Surrogate-model predictions

Fm-3m TiN(100) on Pmn21 Ag3PS4(100) | estimated r2SCAN+rVV10 (remark: this method failed a lab check: work of separation) | work of separation per unit area 0.89 J m⁻²
orthorhombic Cu₃Sn (001) on top of orthorhombic RuAs₂ (010) | estimated r2SCAN+rVV10 (remark: this method failed a lab check: work of separation) | work of separation per unit area 1.87 J m⁻²
tetragonal Ba₂Nb₅O₉ (001) on top of tetragonal Cu₂ZnGeS₄ (110) | estimated r2SCAN+rVV10 (remark: this method failed a lab check: work of separation) | work of separation per unit area 0.97 J m⁻²
orthorhombic antiperovskite Sr₃SiO (010) on top of tetragonal Ba₂OTe (001) | estimated r2SCAN+rVV10 | work of separation per unit area 0.67 J m⁻²
I4/mmm Y2BiO2(103) on Fm-3m Ag(100) | estimated r2SCAN+rVV10 | work of separation per unit area 1.26 J m⁻²
rhombohedral AgInO₂ (011̄2) on top of tetragonal AgGaS₂ (110) | estimated r2SCAN+rVV10 | work of separation per unit area 0.81 J m⁻²
fluorite-type NiSi₂ (110) on top of hexagonal Nd (0001) | estimated r2SCAN+rVV10 | work of separation per unit area 2.86 J m⁻²
orthorhombic Mo₂C (010) on top of fcc Ac (111) | estimated r2SCAN+rVV10 | work of separation per unit area 3.37 J m⁻²
hexagonal Zr (0001) on top of C15 HfMo₂ (100) | estimated r2SCAN+rVV10 | work of separation per unit area 4.36 J m⁻²
Fd-3m LaPt2(110) on Pnma GdScO3(100) | estimated r2SCAN+rVV10 (remark: this method failed a lab check: work of separation) | work of separation per unit area 1.94 J m⁻²
P6/mmm SrAg5(0001) on Pm-3m Ti3AlN(111) | estimated r2SCAN+rVV10 | work of separation per unit area 2.61 J m⁻²
P4/mbm Ta3B2(111) on Pm-3m ScAl3(110) | estimated r2SCAN+rVV10 | work of separation per unit area 3.5 J m⁻²